## NH4(HF)7F [P21/c, monoclinic]
ML-r²SCAN+SOC results
hole-band spin splitting: 0.00 meV

## V5CuAu4 [P4/mmm, tetragonal]
ML-r2SCAN meta-GGA results
crystal density: 12.2 g/cm^3

## Sc2Rh4O9 [Pm-3m, cubic]
ML-r²SCANh results
estimated band gap with SOC: 2.21 eV

## Sr8MgC5 [C2/m, monoclinic]
ML-r2SCAN meta-GGA results
elastic constant C13: 16 GPa

## La3Ag3Al2 [P-62m, hexagonal]
ML-r2SCAN meta-GGA results
Debye characteristic temperature: 195 K

## CoZn5Ti12O30 [P1, triclinic]
ML-r2SCAN meta-GGA results
E_coh per atom: 6.10 eV/atom

## Ta7Tl2C6 [P-3m1, trigonal]
ML-r2SCAN meta-GGA results
dielectric loss factor ε″ at 633 nm wavelength: 23.3

## Ca4As9F47 [I-43m, cubic]
ML-r²SCAN+SOC results
linear spin-splitting coefficient of the conduction band: 0.0007 eV Å

## LiSi3N4 [Cm, monoclinic]
ML-r²SCAN+SOC results
spin-splitting coefficient α_VB: 0.0432 eV Å

## K2HfW2TeO12 [C2/m, monoclinic], neutral V_O
ML-HSE06 hybrid DFT results
change in net spin moment caused by a single vacancy: 0.000 Bohr magnetons

## CaNi6Ga [P4/mmm, tetragonal]
ML-r2SCAN meta-GGA results
r.m.s. Fermi speed: 3.05 ×10⁵ m/s

## Sr4Zn3Pd4PtW4 [Cmmm, orthorhombic]
ML-r2SCAN meta-GGA results
E_coh per atom: 4.41 eV/atom